Compound	Symmetry	System	Theory	Heat of solution from its element [eV]
W	Pm-3n	dilute Ru solute	ML-r2SCAN	0.11
bcc titanium	-	dilute-limit Nb incorporation	ML-r2SCAN	0.28